These calculated values have been blurred a little, so none is exact

approximate r2SCAN predicts that diffusion of the Zn_Sc-Vac_Sc complex in cubic scandium(III) oxide [Ia-3] (bixbyite, net charge -4) (remark: The guest and the vacancy have formal charges of one sign, so they may repel, and be kept together only by the definition) has a migration barrier (in all three dimensions) of 2.36 eV.
approximate r2SCAN predicts that migration of the oxygen interstitial in gallium(III) phosphide (net charge 0) has a migration barrier (in all three dimensions) of 2.52 eV.
approximate r2SCAN predicts that migration of the silicon interstitial in trigonal germanium oxide [P3_121] (α-quartz, net charge 0) (remark: r2SCAN's barrier changed by +0.45 eV from the smaller supercell to the larger, so it may not be converged in the cell's size; In r2SCAN a form with the displaced host atom further from the guest, or the host further rearranged, lies up to 0.1 eV below the lowest compact form; At the highest saddle the closed shell isn't the lowest electronic state) has a migration barrier (in all three dimensions) of 3.59 eV.
approximate HSE06 gives diffusion of the Be_Al-Vac_Al complex in rhombohedral aluminium oxide [R-3c] (corundum, net charge -4) (remark: The guest and the vacancy have formal charges of one sign, so they may repel, and be kept together only by the definition) a migration barrier (within the (0 0 1) plane) of 2.34 eV.
approximate r2SCAN gives migration of the copper interstitial in magnesia (singly positive) a migration barrier (in all three dimensions) of 0.02 eV.
approximate r2SCAN predicts that migration of the phosphorus interstitial in gallium(III) arsenide (singly negative) has a migration barrier (in all three dimensions) of 0.73 eV.